The following values are all machine-learning estimates of the named functional's results, rather than calculations or measurements. Some random noise has been added.

The ML-predicted HSE06 functional places the binding energy for the first-neighbour pair formed by an extra Co atom on the monolayer and an added Co atom on top of the layer in monolayer WSe2 (remark: all defects neutral) at 2.1 eV.
We report the ML-predicted HSE06 pair binding energy (energy of the isolated neutral defects minus that of the neutral pair) for a complex of a single vanadium interstitial and an extra Zr atom between lattice sites at nearest-neighbour separation in rutile SnO2 as about -0.7 eV.
This section concerns Ta at an interstitial site directly beside Li at a site normally held by Zn in ZnTe, whose binding energy (neutral pair relative to its separate neutral parts, positive if bound) in ML-predicted HSE06 is 2.3 eV.
Note on the P-on-O substitution with the Al_i defect as its nearest neighbour in Sc2O3 (Ia-3): neutral-pair binding energy with ML-predicted HSE06 is 4.37 eV.
Estimated binding energy (cost of moving the two defects far apart, all species neutral) for the Br-on-O substitution with the Ga_La substitutional defect as its nearest neighbour in La2O3 (P-3m1) (ML-predicted HSE06): 0.75 eV.
The ML-predicted HSE06 data give the neutral-pair binding energy (positive when the pair is more stable than its separate neutral parts) for the C adatom immediately neighbouring a single Al atom replacing W in monolayer WS2 as 1.8 eV.
As for the first-neighbour pair formed by the Sc_Si substitutional defect and interstitial Zn in 4H-SiC (remark: all defects neutral), the defect-pair binding energy with ML-predicted HSE06 comes out at 3.1 eV.
ML-predicted HSE06 association energy (energy released on pairing, with all species neutral) for the centre in CeO2 resulting from the capture of an extra vanadium atom between lattice sites by a vacancy on the O sublattice: about 1.2 eV.
In the ML-predicted HSE06 description of an interstitial Mo atom and a single Fe interstitial side by side in SnO2, the binding energy (energy released when two neutral defects form a neutral pair) is -0.1 eV.
For an extra Ni atom on the monolayer paired with Br on the S sublattice at nearest-neighbour distance in monolayer MoS2, the binding energy (drop in energy from two distant neutral defects to one neutral pair) at the ML-predicted HSE06 level of theory is about 0.7 eV.
